Estimated by a model fitted to DFT

With surrogate HSE06, we obtain for Sn on Sr's site next to a vacancy of Sr in tetragonal SrTiO3 (I4/mcm) (remark: shallow levels aren't counted) a charge-state transition level (2+/0) under the CBM of 2.8 eV.

With estimated HSE06, we obtain for the complex formed by a sodium atom occupying an indium lattice site and a phosphorus atom occupying an indium lattice site (Na_{In}–P_{In}) in bixbyite indium(III) oxide (#206) (remark: shallow levels aren't counted) a charge-state transition level (2+/1+) under the CBM of 2.14 eV.

With ML-predicted HSE06, we obtain for the complex formed by nickel on a lattice site and hydrogen at an interstitial site (Ni_{C}–Hᵢ) in carbon (C) (#227) (remark: shallow levels aren't counted) a charge-state transition level (1+/0) under the CBM of 4.08 eV.

Calculations on the complex formed by an arsenic atom occupying an oxygen lattice site and a fluorine atom occupying an oxygen lattice site (As_{O}–F_{O}) in ferroelectric orthorhombic hafnia with ML-estimated HSE06 (remark: shallow levels aren't counted) yield a charge-state transition level (0/2−) under the CBM of 0.63 eV.

With estimated HSE06, we obtain for the complex formed by a tin atom occupying a zirconium lattice site and a tin atom occupying a zirconium lattice site (Sn_{Zr}–Sn_{Zr}) in monoclinic zirconium dioxide (#14) (remark: shallow levels aren't counted) a charge-state transition level (1+/0) under the CBM of 4.82 eV.

Calculations on the complex formed by an antimony atom occupying a silicon lattice site and a vanadium atom occupying a silicon lattice site in 4H-silicon carbide with estimated HSE06 (remark: shallow levels aren't counted) yield a charge-state transition level (2+/1+) under the CBM of 2.51 eV.

Calculations on the complex formed by an arsenic atom occupying a gallium lattice site and a chlorine atom occupying an oxygen lattice site (As_{Ga}–Cl_{O}) in β-gallium(III) oxide with surrogate HSE06 (remark: shallow levels aren't counted) yield a charge-state transition level (3+/1+) under the CBM of 1.91 eV.

Calculations on Se on O's site next to interstitial Cr in rutile SnO2 (P42/mnm) with ML-HSE06 (remark: shallow levels aren't counted) yield a charge-state transition level (5+/3+) under the CBM of 2.52 eV.

With ML-HSE06, we obtain for the complex formed by a copper atom occupying a zinc lattice site and an oxygen interstitial (Cu_{Zn}–Oᵢ) in wurtzite zinc oxide (remark: shallow levels aren't counted) a charge-state transition level (0/1−) under the CBM of 0.11 eV.

Calculations on the complex formed by a lithium atom occupying a germanium lattice site and a molybdenum atom occupying a germanium lattice site (Li_{Ge}–Mo_{Ge}) in rutile germania with estimated HSE06 (remark: shallow levels aren't counted) yield a charge-state transition level (2+/1+) under the CBM of 3.61 eV.